A fitted model's guesses (not first-principles results):

## β-Al0.5Ga1.5O3/β-Al0.5In0.25Ga1.25O3 on β-Al0.5Ga1.5O3(010)
an ML model of a dielectric-dependent hybrid + SOC results
remark: this method failed a lab check
valence-band edge of β-Al0.5Ga1.5O3 above that of β-Al0.5In0.25Ga1.25O3: -0.05 eV